Formula & Space group & System & Method & Remark & Result \\
\hline
Pd₂HfSn (100) & Fm3̄m, No. 225 & - & ML-DFT-r2SCAN & - & E_surf 1.6 J/m2 \\
Cs₃In₂P₃ (101̄) & P2₁/m, No. 11 & from the bulk band edges & ML-r²SCAN+rVV10 & - & ionization potential (IP) 2.5 eV \\
hexagonal Sm(OH)₃ & - & - & ML-r²SCAN+rVV10 & - & compression modulus 77 GPa \\
Cu₂TeS₃ & Pm, No. 6 & - & ML-DFT-r2SCAN & - & plasma frequency ω_p 3.2 eV \\
InGaTeSe & P6₃mc, No. 186 & - & ML-r²SCAN+rVV10 & - & compression modulus 27 GPa \\
melt-quenched amorphous Si₂₁C₇₁N₈ (ρ = 2.118 g/cm³) & - & - & ML-r²SCAN+rVV10 & a learned potential made the glass & E-modulus 170 GPa \\
In₀.₁₈₇₅Ga₀.₈₁₂₅As₀.₇₅P₀.₂₅/AlP₀.₁₂₅As₀.₈₇₅ heterostructure, pseudomorphic on GaAs(001) & - & - & ML-HSE06 with spin–orbit coupling & this method failed a lab check & CBM of AlAs₀.₈₇₅P₀.₁₂₅ relative to In₀.₁₈₇₅Ga₀.₈₁₂₅As₀.₇₅P₀.₂₅ 0.1 eV \\
titanium disulfide/1L-MoSi₂N₄ junction & - & - & ML-r²SCAN+rVV10 with HSE06 band edges & this method failed a lab check & Schottky barrier Φ_n 1.9 eV \\
K2Na2TeS & P4mm & (100) surface & ML-r²SCAN+rVV10 & - & ionization potential (IP) 3.6 eV \\
Mo3Os on Ge(001) & - & - & ML-r²SCAN with HSE06 band edges & this method failed a lab check & Schottky barrier Φ_n 0.6 eV \\
tantalum diselenide/1L-BiOCl junction & - & - & ML-r²SCAN+rVV10 with HSE06 band edges & this method failed a lab check & Schottky barrier Φ_n 0.9 eV \\
CuRhAu₆ (201) & Cmmm, No. 65 & - & ML-DFT-r2SCAN & - & workfunction 5.2 eV \\
CrTiNbO₆ & Immm, No. 71 & - & ML-DFT-HSE06 & - & ε_∞ 5.6 \\
MgZnSn₂C₃ (101̄1) & P6₃/mmc, No. 194 & - & ML-DFT-r2SCAN & - & E_surf 1.1 J/m2 \\
Nb₃As (110) & P4₂/n, No. 86 & - & ML-DFT-r2SCAN & - & workfunction 3.5 eV \\
Ga₀.₃₇₅In₀.₆₂₅As/MgTe₀.₆₂₅S₀.₃₇₅ heterostructure, pseudomorphic on InP(001) & - & - & ML-HSE06 with spin–orbit coupling & this method failed a lab check & CBM of MgS₀.₃₇₅Te₀.₆₂₅ relative to In₀.₆₂₅Ga₀.₃₇₅As 1.3 eV \\
BaMgCu₄ (010) & Cmmm, No. 65 & - & ML-DFT-r2SCAN & - & workfunction 2.2 eV \\
zinc metagermanate (ZnGeO₃) & R3̄, No. 148 & point defect Oᵢ & ML-r²SCAN with HSE06 band edges & further charges may be stable & ε(0/+) − E_v 1.3 eV \\
HfTa₃O₆ & R3̄, No. 148 & point defect V_O & ML-DFT-HSE06 & further charges may be stable & ε(−/0) − E_v 1.6 eV \\
KSr₃Zn₂CdSb₅ & R3, No. 146 & - & ML-DFT-r2SCAN & - & hole effective mass m_p* 0.5 mₑ \\
YAgMgCl6 & P42nm & - & ML-DFT-r2SCAN & - & CBM effective mass 1.3 mₑ \\
Cs₂₈HgSn₇O₁₄ & R3̄, No. 148 & temperature: 300 & ML-DFT-r2SCAN & - & average lattice thermal conductivity κ_L at 300 K without isotope scattering (Boltzmann transport equation, r2SCAN) 0.30 W/mK \\
Ba₄CrInCu₂Mo₂O₁₆ & I4/mmm, No. 139 & - & ML-r²SCAN+U & - & modulus of rigidity 73 GPa \\
niobium(110)/Al₂SiO₅(001) interface & - & - & ML-r²SCAN+rVV10 & this method failed a lab check & interfacial work of separation 1.5 J/m2 \\